Machine-learning estimates, not calculations

| formula | symmetry | case | theory | result |
|---|---|---|---|---|
| SiC | P63mc | N(C) diffusing via V(C), q = +1, 4H | ML-estimated HSE06 | long-range migration barrier 4.11 eV |
| In2O3 | Ia-3 | Na on the In site paired with a In vacancy in charge state -5, bixbyite | ML-estimated HSE06 | long-range migration barrier 1.88 eV |
| BAs | F-43m | interstitial Mo [+1], zinc-blende | ML-predicted r2SCAN | migration barrier 2.36 eV |
| HfO2 | P21/c | migration of interstitial In, monoclinic, charge +1 | estimated r2SCAN | migration barrier 2.18 eV |
| tetragonal ZrO2 | - | +3 state of As_int | estimated r2SCAN | long-range migration barrier 1.86 eV |
| α-Al2O3 | - | interstitially diffusing Sn, q = +2 | ML-predicted r2SCAN | hopping barrier for long-range diffusion 2.59 eV |
| ZnSe | F-43m | Ga migration by the vacancy mechanism, zinc-blende, on Se's site, paired with a vacancy of Se, charge -1 | ML-r2SCAN | migration barrier 2.17 eV |
| Si3N4 | P63/m | B migration by the interstitial mechanism, β-phase, charge +3 | ML-estimated r2SCAN | diffusion barrier 0.63 eV |